Calculated results with some random noise added

polar orthorhombic HfO2, sulfur diffusing interstitially, -2 charge state; approximate r²SCAN; migration energy along [0 0 1] 0.91 eV
baddeleyite (ZrO2), germanium–nitrogen defect pair (Ge_Zr–N_O); approximate HSE; E_bind ((Ge_Zr-N_O)^{+1} formed from Ge_Zr^{0} + N_O^{+1}, energy cost of separating the pair) 1.57 eV
alpha-quartz SiO2 (P3221, no. 154), boron–hafnium defect pair (B_Si–Hf_Si); approximate HSE; E_CBM - E(−1/0) 5.75 eV
3C-SiC, migration of the O_Si–V_Si pair, -2 charge state, unpaired electrons: 2; approximate r²SCAN (remark: If the spin changes on the way, to 0 unpaired electrons, the barrier in r2SCAN could be as low as 6.79 eV; If the spin changes on the way, to 0 unpaired electrons, the barrier in HSE06 could be as low as 6.85 eV; In r2SCAN, in the smaller cell, this record's own spin lies at only 7.41 eV at the highest saddle of the path with 0 unpaired electrons); 3D migration barrier 7.6 eV